A fitted model's guesses for possibly hypothetical materials:

CdSe/AlAsSb (Sb content 31.25%) heterojunction on InP(001) / ML-HSE06 + SOC (remark: this method failed a lab check) / conduction band discontinuity ΔEc (positive if higher in the second layer): 0.99 eV
Zn0.4375Mg0.5625S0.3125Se0.6875/In0.1875Al0.8125As0.3125P0.6875 heterojunction on AlAs(001) / ML-HSE06 + SOC (remark: this method failed a lab check) / conduction band discontinuity ΔEc (positive if higher in the second layer): -0.18 eV
In0.5Ga0.5As/AlAs0.0625Sb0.9375 on GaSb(001) / ML-HSE06 + SOC (remark: this method failed a lab check) / conduction band discontinuity ΔEc (positive if higher in the second layer): 1.30 eV
In0.125Al0.5Ga0.375N/GaN heterojunction on GaN(0001) / ML-HSE06 + SOC (remark: this method failed a lab check) / conduction band discontinuity ΔEc (positive if higher in the second layer): -0.18 eV
In0.875Ga0.125As0.8125P0.1875/Al0.875Ga0.125As on InP(001) / ML-HSE06 + SOC (remark: this method failed a lab check) / conduction band discontinuity ΔEc (positive if higher in the second layer): 0.73 eV
SiGe (Ge content 59.375%)/Ge heterojunction on Ge(001) / ML-HSE06 + SOC (remark: this method failed a lab check) / conduction band discontinuity ΔEc (positive if higher in the second layer): 0.25 eV
InGaAs (In content 31.25%)/InGaAs (In content 43.75%) heterojunction on GaAs(001) / ML-HSE06 + SOC (remark: this method failed a lab check) / conduction band discontinuity ΔEc (positive if higher in the second layer): -0.05 eV
In0.0625Al0.9375As0.5625P0.4375/In0.1875Ga0.8125As0.8125P0.1875 on GaAs(001) / ML-HSE06 + SOC (remark: this method failed a lab check) / conduction band discontinuity ΔEc (positive if higher in the second layer): -0.05 eV
MgS/AlGaAs (Al content 6.25%) heterojunction on GaAs(001) / ML-HSE06 + SOC (remark: this method failed a lab check) / conduction band discontinuity ΔEc (positive if higher in the second layer): -0.47 eV
InAsP (P content 62.5%)/In0.75Ga0.25As0.875P0.125 heterojunction on GaAs(001) / ML-HSE06 + SOC (remark: this method failed a lab check) / conduction band discontinuity ΔEc (positive if higher in the second layer): -0.15 eV
InAlAs (In content 43.75%)/Ge heterojunction on GaSb(110) / ML-HSE06 + SOC (remark: this method failed a lab check) / conduction band discontinuity ΔEc (positive if higher in the second layer): -0.60 eV
Ga/Cd0.125Mg0.875S0.9375Se0.0625 heterojunction on Si0.65625Ge0.34375(110) / ML-HSE06 + SOC (remark: this method failed a lab check) / conduction band discontinuity ΔEc (positive if higher in the second layer): 0.21 eV
InGaAs (In content 75%)/In0.125Ga0.875P0.8125Sb0.1875 heterojunction on GaAs0.75Sb0.25(001) / ML-HSE06 + SOC (remark: this method failed a lab check) / conduction band discontinuity ΔEc (positive if higher in the second layer): 0.76 eV
InP/Ge heterojunction on Ge(001) / ML-HSE06 + SOC (remark: this method failed a lab check) / conduction band discontinuity ΔEc (positive if higher in the second layer): 0.07 eV
Al0.125Ga0.875As0.375P0.625/AlGaAs (Al content 43.75%) heterojunction on In0.25Al0.75As(001) / ML-HSE06 + SOC (remark: this method failed a lab check) / conduction band discontinuity ΔEc (positive if higher in the second layer): 0.19 eV
ZnSSe (Se content 12.5%)/ZnMgS (Zn content 43.75%) heterojunction on ZnS0.9375Te0.0625(001) / ML-HSE06 + SOC (remark: this method failed a lab check) / conduction band discontinuity ΔEc (positive if higher in the second layer): 0.14 eV
AlGaN (Al content 43.75%)/In0.125Al0.5Ga0.375N heterojunction on GaN(0001) / ML-HSE06 + SOC (remark: this method failed a lab check) / conduction band discontinuity ΔEc (positive if higher in the second layer): -0.33 eV
InGaSb (In content 68.75%)/In0.5625Al0.375Ga0.0625Sb heterojunction on In0.875Ga0.125Sb(001) / ML-HSE06 + SOC (remark: this method failed a lab check) / conduction band discontinuity ΔEc (positive if higher in the second layer): 0.45 eV
InAlAs (In content 50%)/In0.4375Ga0.5625As0.75P0.25 heterojunction on InP(001) / ML-HSE06 + SOC (remark: this method failed a lab check) / conduction band discontinuity ΔEc (positive if higher in the second layer): -0.38 eV
CdSeTe (Te content 68.75%)/InAlSb (In content 87.5%) heterojunction on Zn0.125Cd0.875Se(001) / ML-HSE06 + SOC (remark: this method failed a lab check) / conduction band discontinuity ΔEc (positive if higher in the second layer): 0.23 eV
AlSb/GaAsSb (Sb content 93.75%) heterojunction on InSb(001) / ML-HSE06 + SOC (remark: this method failed a lab check) / conduction band discontinuity ΔEc (positive if higher in the second layer): -0.79 eV
ZnCdSe (Zn content 18.75%)/InAlAs (In content 50%) heterojunction on GaAs(001) / ML-HSE06 + SOC (remark: this method failed a lab check) / conduction band discontinuity ΔEc (positive if higher in the second layer): 0.70 eV
GaSb/Al0.5Ga0.5As0.5Sb0.5 heterojunction on InAs(001) / ML-HSE06 + SOC (remark: this method failed a lab check) / conduction band discontinuity ΔEc (positive if higher in the second layer): 0.04 eV
InGaN (In content 31.25%)/MgZnO (Mg content 18.75%) heterojunction on AlN(0001) / ML-HSE06 + SOC (remark: this method failed a lab check) / conduction band discontinuity ΔEc (positive if higher in the second layer): 0.74 eV